Q: What does ML-r²SCAN give for the Sr-Ru-Al compound Sr₂Ru₃Al₉ (space group Cmcm, no. 63)?
A: The formation energy from the elements is -0.51 eV atom⁻¹.